All values below are estimates from a machine-learned model of what the named method would give, not calculations or measurements. Some random noise has been added.

In ML-HSE06, the defect-defect binding energy associated with a defect pair in SiGe, ordered as zinc blende (the real alloy is random) with the Ca_Ge substitutional defect next to the Sc interstitial (remark: all defects neutral) is 2.9 eV.
For reference, the ML-HSE06 pair binding strength (energy by which the neutral pair lies below its separate neutral constituents) for Si with Ti at an interstitial site sitting right next to Cd on the Si sublattice is 2.0 eV.
For the Pd_i defect as a nearest neighbour of Sn substituting for Si in silicon, the ML-HSE06 pair binding energy (energy of the isolated neutral defects minus that of the neutral pair) is 0.3 eV.
The ML-HSE06 data give the incremental interstitial binding energy for a single B interstitial trapped by a vacancy with one S on neighbouring lattice sites in Ge (Fd-3m) (remark: all defects neutral) as about 4.4 eV.
In the ML-HSE06 description of Ca occupying one Ge site with Cr at an interstitial site as its nearest neighbour in SiGe, the complex binding energy (sum of the two neutral formation energies minus that of the neutral pair) is about 2.3 eV.
Going by ML-HSE06, the interstitial trapping energy for an interstitial Cu atom attached to a complex of one vacancy and one Sb on adjoining lattice sites in silicon (remark: all defects neutral) should be 3.5 eV.
Modelling a defect pair in Ge (Fd-3m) with vanadium substituting for Ge next to Cl at a site normally held by Ge with ML-HSE06, one finds that the neutral-pair binding energy is 1.9 eV.
The short answer is that the ML-HSE06 interstitial-to-cluster binding energy for the complex formed when an interstitial Mo atom joins the vacancy-dopant cluster Be4V in Si (Fd-3m) (remark: all defects neutral) is about 2.7 eV.
